Surrogate-model predictions

Task: estimate the ML-HSE result for Cl on C's site next to Cl on C's site in 4H-SiC in P63mc.
Answer: E$_{bind}$ ((Cl$_{\mathrm{C}}$-Cl$_{\mathrm{C}}$)$^{2-}$ from Cl$_{\mathrm{C}}^{-}$ + Cl$_{\mathrm{C}}^{-}$, positive if bound) 0.63 eV

Task: estimate the ML-predicted HSE result for Be on Si's site next to interstitial Cl in diamond cubic Si in Fd-3m.
Answer: E$_{bind}$ ((Be$_{\mathrm{Si}}$-Cl$_{\mathrm{i}}$)$^{-}$ from Be$_{\mathrm{Si}}^{2-}$ + Cl$_{\mathrm{i}}^{+}$, positive if bound) 1.55 eV

Task: estimate the estimated HSE result for the C$_{\mathrm{O}}$–Br$_{\mathrm{O}}$ center in α-quartz silicon(IV) oxide.
Answer: E$_{bind}$ (neutral defects, positive if bound) 3.35 eV

Task: estimate the ML-HSE result for the Ta$_{\mathrm{Al}}$–Hf$_{\mathrm{Al}}$ center in α-aluminum(III) oxide in R$\bar{3}$c, rhombohedral.
Answer: E$_{bind}$ ((Hf$_{\mathrm{Al}}$-Ta$_{\mathrm{Al}}$)$^{+}$ from Hf$_{\mathrm{Al}}^{+}$ + Ta$_{\mathrm{Al}}^{0}$, positive if bound) 1.06 eV

Q: What does estimated HSE give for the V$_{\mathrm{Ca}}$–O$_{\mathrm{F}}$ center in cubic calcium difluoride?
A: The E$_{bind}$ (neutral defects, positive if bound) is 3.13 eV.

Task: estimate the ML-predicted HSE result for the Si$_{\mathrm{Zr}}$–Na$_{\mathrm{Zr}}$ center in monoclinic zirconium(IV) oxide.
Answer: E$_{bind}$ ((Na$_{\mathrm{Zr}}$-Si$_{\mathrm{Zr}}$)$^{0}$ from Na$_{\mathrm{Zr}}^{-}$ + Si$_{\mathrm{Zr}}^{+}$, positive if bound) 1.32 eV

Q: What does surrogate HSE give for As on Mg's site next to B on Mg's site in MgO in Fm-3m?
A: The E$_{bind}$ (neutral defects, positive if bound) is 3.02 eV.

Q: What does ML-estimated HSE give for the F$_{\mathrm{i}}$–Cu$_{\mathrm{i}}$ center in zinc-blende gallium(III) antimonide in F$\bar{4}$3m, cubic?
A: The E$_{bind}$ (E$_{F}$ at the VBM, positive if bound) is 0.22 eV.

Task: estimate the estimated HSE result for the V$_{\mathrm{O}}$–Ga$_{\mathrm{O}}$ center in cubic yttrium sesquioxide.
Answer: E$_{bind}$ ((Ga$_{\mathrm{O}}$-V$_{\mathrm{O}}$)$^{-}$ from Ga$_{\mathrm{O}}^{-}$ + V$_{\mathrm{O}}^{0}$, positive if bound) 0.92 eV

Task: estimate the ML-HSE result for the Sc$_{\mathrm{Ga}}$–In$_{\mathrm{Ga}}$ center in cubic gallium monoarsenide.
Answer: E$_{bind}$ (neutral defects, positive if bound) -0.01 eV

Task: estimate the ML-predicted HSE result for the V$_{\mathrm{Ga}}$–V$_{\mathrm{Ga}}$ center in beta-gallium sesquioxide.
Answer: E$_{bind}$ ((V$_{\mathrm{Ga}}$-V$_{\mathrm{Ga}}$)$^{2+}$ from V$_{\mathrm{Ga}}^{+}$ + V$_{\mathrm{Ga}}^{+}$, positive if bound) 0.78 eV

Task: estimate the ML-HSE result for the Ti$_{\mathrm{In}}$–P$_{\mathrm{In}}$ center in c-diindium trioxide.
Answer: E$_{bind}$ ((P$_{\mathrm{In}}$-Ti$_{\mathrm{In}}$)$^{3+}$ from P$_{\mathrm{In}}^{2+}$ + Ti$_{\mathrm{In}}^{+}$, positive if bound) -0.13 eV

Task: estimate the ML-HSE result for the Ge$_{\mathrm{C}}$–Bi$_{\mathrm{C}}$ center in cubic diamond (carbon).
Answer: E$_{bind}$ (neutral defects, positive if bound) -1.64 eV

Task: estimate the ML-estimated HSE result for Ta on Hf's site next to Ti on Hf's site in monoclinic HfO2 in P21/c.
Answer: E$_{bind}$ ((Ta$_{\mathrm{Hf}}$-Ti$_{\mathrm{Hf}}$)$^{-}$ from Ta$_{\mathrm{Hf}}^{0}$ + Ti$_{\mathrm{Hf}}^{-}$, positive if bound) 0.12 eV

Q: What does ML-predicted HSE give for the Sc$_{\mathrm{Ga}}$–Cl$_{\mathrm{P}}$ center in 3C-gallium monophosphide?
A: The E$_{bind}$ (neutral defects, positive if bound) is 0.49 eV.

Task: estimate the surrogate HSE result for the N$_{\mathrm{Ge}}$–Mg$_{\mathrm{Ge}}$ center in zinc-blende SiGe (ordered alloy).
Answer: E$_{bind}$ (E$_{F}$ at the CBM, positive if bound) 0.3 eV